ML estimates (not first-principles results):

According to ML-r²SCAN, Ac2SnSe (Cmcm) has a cell volume per atom of 34.2 Å³/atom.
According to ML-HSE06+D3, ordered Bi$_{2}$Se$_{1.5}$S$_{1.5}$ (No. 160) has a cell volume per atom of 26.1 Å³/atom.
According to ML-r2SCAN+rVV10, ordered Hg$_{0.6}$Mg$_{0.4}$Se (No. 154) has a cell volume per atom of 26.6 Å³/atom.
According to ML-r²SCAN, Pd$_{4}$AuGe (No. 65) has a cell volume per atom of 15.4 Å³/atom.